Estimates, from a fitted model

For each compound: ML-estimated thermal conductivity [W m⁻¹ K⁻¹]; ML-estimated heat of formation [eV per atom]; ML-estimated shear modulus [GPa]
LuMg5Fe: 19.3 -0.03 30
MgSb: 2.90 -0.37 23
Mo5Si1.1P1.9: 15.3 -0.49 120
CdGePAs: 4.43 -0.15 32
Ga4Se3: 1.58 -0.59 25
BeSnSb2: 8.5 -0.01 31
Cd2Ge: 12.1 0.01 26
Sc0.98Yb0.02BO3: 20.5 -3.4 80
Zr1.12Ir0.294Co0.686Sb0.9 (F-43m, cubic): 8.5 -0.8 77
Ti2.3V0.7Al1.1C1.8: 25.8 -0.77 120
Mg2Zn6InAgS10: 2.12 -1.1 25
I4/mcm KCr2Br5: 0.96 -1.3 7.1
RbY(RhGa4)2: 21.6 -0.50 42
CrSb2O6: 9.4 -1.8 90
MoCoP: 9.2 -0.58 120
RbAlTe2: 1.12 -1.0 9